{"formula": "InAlP₂(110) with a TiAl overlayer", "xc": "ML-r2SCAN meta-GGA", "interfacial energy σ [J/m²]": 0.25}
{"formula": "InAs(100) with a NbRh overlayer", "xc": "ML-r2SCAN meta-GGA", "interfacial energy σ [J/m²]": 0.55}
{"formula": "ZnSe(110) with a TaPd₃ overlayer", "xc": "ML-r2SCAN meta-GGA", "interfacial energy σ [J/m²]": 1.03}
{"formula": "Ga₂AsSb(110) with a Zr₂Ni overlayer", "xc": "ML-r2SCAN meta-GGA", "interfacial energy σ [J/m²]": -0.37}
{"formula": "CoGa3 on H-terminated diamond(111)", "xc": "ML-r2SCAN meta-GGA", "interfacial energy σ [J/m²]": 0.00}
{"formula": "Si(100) with a Co overlayer, with interfacial Ca", "xc": "ML-r2SCAN meta-GGA", "interfacial energy σ [J/m²]": 0.65}
{"formula": "F-terminated diamond(110) with a FeGe overlayer", "xc": "ML-r2SCAN meta-GGA", "interfacial energy σ [J/m²]": -3.18}
{"formula": "AlSb(001) with a LaGe overlayer", "xc": "ML-r2SCAN meta-GGA", "interfacial energy σ [J/m²]": -0.19}
{"formula": "ZrB12 on GaN(000-1)", "xc": "ML-r2SCAN meta-GGA", "interfacial energy σ [J/m²]": 0.70}
{"formula": "CdTe(110) with a NiGe overlayer", "xc": "ML-r2SCAN meta-GGA", "interfacial energy σ [J/m²]": 1.13}
{"formula": "Cd₂SeTe(001) with an AuGa overlayer", "xc": "ML-r2SCAN meta-GGA", "interfacial energy σ [J/m²]": 0.53}
{"formula": "Ta2Si on AlN(0001)", "xc": "ML-r2SCAN meta-GGA", "interfacial energy σ [J/m²]": 2.74}
{"formula": "CdSe(101̄0) with a CoSi overlayer", "xc": "ML-r2SCAN meta-GGA", "interfacial energy σ [J/m²]": 1.89}
{"formula": "GaP(110) with a TaPd₃ overlayer", "xc": "ML-r2SCAN meta-GGA", "interfacial energy σ [J/m²]": 0.74}
{"formula": "YB12 on 4H-SiC(000-1)", "xc": "ML-r2SCAN meta-GGA", "interfacial energy σ [J/m²]": 1.58}
{"formula": "Si(100) with a CaMg₂ overlayer", "xc": "ML-r2SCAN meta-GGA", "interfacial energy σ [J/m²]": 0.13}